Estimates, from a fitted model

For each compound: ML-estimated band gap [eV]; ML-estimated modulus of elasticity [GPa]; ML-estimated zero-frequency dielectric constant; ML-estimated hardness [GPa]
CaO$_{11}$P$_2$V$_2$ 2.43 134 11.4 7.8
Cu$_3$NbS$_{3.76}$Se$_{0.24}$ 2.52 63 6.3 3.4
As$_3$CuO$_9$Rb 3.03 67 7.3 4.8
Bi$_{12}$In$_{10}$O$_{41}$Sr$_8$ 2.81 121 32.0 5.0
Rb$_{1.56}$Ni$_{1.07}$Ti$_{6.93}$O$_{16}$ 2.48 162 22.5 8
Li$_{0.11}$Ni$_{0.89}$O (Fm-3m) 3.79 217 11.8 6.8
B$_2$Se$_{0.05}$Sn$_{0.95}$O$_4$ 3.93 115 12.3 7.6
Bi$_2$MgS$_4$ 1.22 51 39.7 1.5
In$_{0.1}$Ga$_{0.86}$As$_{0.9}$Sb$_{0.14}$ 0.96 97 14.3 5.5
Mg2NbBiO6 3.14 156 26.3 7.0
F$_3$H$_{11}$O$_2$Si$_5$ 6.13 16.2 4.27 1.7
CoI$_3$Tl 2.09 21.0 9.7 0.9
CCl$_4$Li$_5$Lu$_2$N 1.92 75 11.3 3.2
Br$_6$Cl$_7$Cs$_6$Mg$_2$Y 6.20 22.4 6.7 0.76
Be0.8Hg0.2S 3.25 115 9.7 4.1
AsOSb 1.38 60 32.5 2.9
K$_{0.08}$Cs$_{0.92}$PrCdTe$_3$ 1.81 28.0 12.5 1.3
Ag$_2$Cu$_4$Ge$_3$MgSe$_{10}$ 1.15 54 12.4 2.3
CuGa$_{0.92}$In$_{0.08}$S$_2$ 2.35 93 9.2 4.2
Ca$_3$Li$_6$O$_{11}$Ta$_2$ 4.86 157 15.7 5.7
SrSn0.37Al0.63O3 4.71 245 16.5 12
SrBi$_{1.7}$B$_{0.3}$O$_4$ (I4$_1$/a) 3.06 68 28.0 3.5
AuEuS$_3$Sc 1.65 79 17.8 2.3
Sb$_6$Se$_{17}$Sr$_6$ 1.24 44.5 30.7 1.2